Formula, Space group, Method, Result
Na2Zr(OH)6, P-3, ML-r2SCAN+rVV10, Pugh's ductility index (B/G) 1.66
C24H26N2O14Zn2, P-1, ML-r2SCAN+rVV10 shifted to the HSE06 gap, threshold energy for direct absorption of 10 per micrometer 4.17 eV